Estimates, from a fitted model

For each compound: ML-estimated E_g [eV]; ML-estimated high-frequency dielectric constant; ML-estimated melting point [K]
NO4Yb 4.12 3.09 1106
Rb2AgSbCl5.4Br0.6 2.69 3.81 691
AsBe2N3 (#36) 4.85 4.68 1706
Ge0.99V0.01O2 4.51 3.45 1433
TbN0.95C0.05 (#225) 1.32 10.4 2763
As10C12S 1.96 5.9 966
AgAlGe0.94Si0.06Te4 0.97 9.8 935
B2Fe4Mg2Mn3O14 1.76 4.28 1520
CsYCdS2.25Se0.75 3.00 4.81 1447
BiSCl0.86I0.14 1.80 8.2 816
B4Ba2O10Sr2 5.45 2.83 1534
Hf0.99Cu0.01S2 2.00 7.1 1813
Rb3Re3O0.1S3.9Cl4 1.65 4.46 873
Tl1.5K0.5InGaTe4 1.01 9.8 942
Na3SeI0.1Br0.9O4 4.73 2.55 913
Ca0.99Gd0.01Al2O4 6.89 2.74 1966
Tl3TaO4 2.76 4.93 987
Bi0.46Sb1.54Se2.5O0.5 (#62) 0.90 17.0 864
F11K11Mo3O12Y2 3.85 2.52 1072
Cu0.87Fe0.13O 1.82 7.0 1324
Cs4.7Rb0.3SiAs3 1.27 5.9 899
Zn4O0.3Sb2.7 0.52 16.3 910
Br4Cd2Ga2O15 4.66 3.30 737
Cd6Hg6S14Zr 1.89 6.4 1165
KI0.6F0.4 (#225) 6.16 2.55 931
Si0.6Ti0.4O2 3.89 3.44 1648
Cd3F4Se2Zn 2.73 4.18 1195
Bi2CdCl12Rb4 3.14 3.30 830
InGa0.92Ge0.08S2Se 2.55 5.7 1199
In0.9Hg0.1Sb0.9Te0.1 0.25 16.3 776
GaNaO6Te2 (#61) 4.20 3.69 1035
K2.97Na0.03Bi2P3O12 3.65 3.11 1165